Formula	Functional	Interface energy [J/m²]
zinc telluride (110)–vanadium diboride interface	ML-r2SCAN meta-GGA	1.78